At the ML-r²SCAN + spin-orbit coupling level, Cu2Hf3O8 in C2/m shows a r2SCAN band gap with spin-orbit coupling of 1.3 eV.